# Estimates from a network trained on simulations for known or invented materials (not simulated directly)

At the ML-r2SCAN level, Ga6PSe3S2 in C2/m shows a universal elastic anisotropy index of 2.36.
According to ML-r2SCAN+U, NiPdB2S6 in Pm-3n has a universal elastic anisotropy index of 0.97.
At the ML-r2SCAN level, MgGa6SiAs3 in P-6m2 shows a universal elastic anisotropy index of 0.56.
At the ML-r2SCAN level, RhY3Si3 in C2/m shows a universal elastic anisotropy index of 0.121.
According to ML-r2SCAN+rVV10, PaLiRb2CsI9 in Pnma has a universal elastic anisotropy index of 0.52.
At the ML-r2SCAN level, Zr2HfGe3 in I-4m2 shows a universal elastic anisotropy index of 1.43.
At the ML-r2SCAN+U level, Ba3MnSb2S9 in P-3m1 shows a universal elastic anisotropy index of 0.187.
At the ML-r2SCAN level, Ga5Ge in Cm shows a universal elastic anisotropy index of 1.37.
At the ML-r2SCAN level, ZnRh4La in Cmmm shows a universal elastic anisotropy index of 0.32.
According to ML-r2SCAN+U, Na2LaFeO4 in P2/m has a universal elastic anisotropy index of 1.17.
At the ML-r2SCAN level, Sc12SbTe6RhS4 in C2 shows a universal elastic anisotropy index of 0.33.
At the ML-r2SCAN+rVV10 level, SnTh2HfTe8 in C2/m shows a universal elastic anisotropy index of 2.14.
According to ML-r2SCAN, SnAu3La4 in P2/c has a universal elastic anisotropy index of 0.97.
According to ML-r2SCAN, RhMgY in P-62m has a universal elastic anisotropy index of 0.29.
At the ML-r2SCAN level, V2Mn3Al in Cmmm shows a universal elastic anisotropy index of 0.53.
At the ML-r2SCAN level, Cr9Ti15Te4S28 in P2/m shows a universal elastic anisotropy index of 1.22.
According to ML-r2SCAN, SnCuSc in P-62m has a universal elastic anisotropy index of 0.266.
According to ML-r2SCAN+rVV10, V17H22N2O2 in P1 has a universal elastic anisotropy index of 0.39.
At the ML-r2SCAN level, Ag2SnZn9 in P4/mmm shows a universal elastic anisotropy index of 2.85.
At the ML-r2SCAN+rVV10 level, BiScAg in I4/mmm shows a universal elastic anisotropy index of 0.88.
At the ML-r2SCAN+rVV10 level, PdCa3P in Ama2 shows a universal elastic anisotropy index of 0.52.
According to ML-r2SCAN, Be2CuN2 in I4/mmm has a universal elastic anisotropy index of 2.9.
According to ML-r2SCAN, PdGdSbO6 in P312 has a universal elastic anisotropy index of 0.61.
At the ML-r2SCAN level, Sn7Zr3O20 in Cmmm shows a universal elastic anisotropy index of 1.49.
At the ML-r2SCAN level, Zn3Pt2Ca2 in C2/m shows a universal elastic anisotropy index of 1.06.
According to ML-r2SCAN, In6La11Si4 in I4/mmm has a universal elastic anisotropy index of 0.206.
According to ML-r2SCAN, Pd2DySi2 in I4/mmm has a universal elastic anisotropy index of 0.272.
According to ML-r2SCAN, Cu2Pd2Ca in P4/nmm has a universal elastic anisotropy index of 0.62.
According to ML-r2SCAN+rVV10, MnPtSe4 in C2/m has a universal elastic anisotropy index of 3.9.
At the ML-r2SCAN level, AlSr3 in P4/mmm shows a universal elastic anisotropy index of 0.49.
According to ML-r2SCAN, AuScO2 in R-3m has a universal elastic anisotropy index of 4.6.
At the ML-r2SCAN level, Pd6MoTi in P4/mmm shows a universal elastic anisotropy index of 0.47.